Estimates for ideal, clean interfaces

## cubic C(100) on a Ruddlesden-Popper Ca₃Ti₂O₇(100) substrate
ML-estimated r2SCAN+rVV10 results
work of separation: 2.02 J/m²

## rhombohedral MoS₂(0001) on a cubic InP(111)A substrate
ML-estimated r2SCAN+rVV10 results
work of separation: 0.32 J/m²

## rutile IrO₂(100) on a monoclinic ZrSe₃(001) substrate
ML-estimated r2SCAN+rVV10 results
remark: this method failed a lab check: work of separation
work of separation: 0.59 J/m²

## R-3c FeBO3(0001) on P-3m1 CaCd2As2(10-11)
ML-estimated r2SCAN+rVV10 results
work of separation: 1.16 J/m²

## Pnma TiSi(001) on R-3 ScCl3(0001)
ML-estimated r2SCAN+rVV10 results
remark: this method failed a lab check: work of separation
work of separation: 0.44 J/m²

## Pm-3m TbMg(100) on Im-3m Cs(100)
ML-estimated r2SCAN+rVV10 results
work of separation: 0.6 J/m²

## orthorhombic Cr₃C₂(001) on a cubic ScSe(100) substrate
ML-estimated r2SCAN+rVV10 results
work of separation: 2.32 J/m²

## cubic RbF(100) on an orthorhombic Sc₂Te₃(001) substrate
ML-estimated r2SCAN+rVV10 results
work of separation: 0.64 J/m²

## trigonal ThCu₂P₂(0001) on a hexagonal Li₃As(0001) substrate
ML-estimated r2SCAN+rVV10 results
work of separation: 0.99 J/m²

## Re(0001) on HfO2(111) (baddeleyite structure)
ML-estimated r2SCAN+rVV10 results
remark: this method failed a lab check: a work of adhesion's change between two substrates
work of separation: 1.51 J/m²

## R-3m HgIn(11-20) on Pm-3m BaZrO3(100)
ML-estimated r2SCAN+rVV10 results
remark: this method failed a lab check: work of separation
work of separation: 0.67 J/m²

## Ti(0001)–HfGeO₄(112) interface
ML-estimated r2SCAN+rVV10 results
remark: this method failed a lab check: a work of adhesion's change between two substrates
work of separation: 3.95 J/m²

## I4/mmm Sr2TiO4(001) on I4/mmm BaO2(001)
ML-estimated r2SCAN+rVV10 results
work of separation: 1.18 J/m²

## V(110) on Si-ended La2SiO5(010) (X1 oxyorthosilicate structure)
ML-estimated r2SCAN+rVV10 results
remark: this method failed a lab check: a work of adhesion's change between two substrates
work of separation: 1.62 J/m²

## I-43d Y2C3(110) on Fm-3m RbH(110)
ML-estimated r2SCAN+rVV10 results
remark: this method failed a lab check: work of separation
work of separation: 1 J/m²

## P63/mmc Tm(0001) on P-3m1 BaMg2Sb2(0001)
ML-estimated r2SCAN+rVV10 results
remark: this method failed a lab check: work of separation
work of separation: 1.51 J/m²